# Neural-network predictions for known or invented materials

orthorhombic Mg15TiNbV2B10 [Pmm2, #25] / ML-r2SCAN / elastic stiffness constant C12: 41 GPa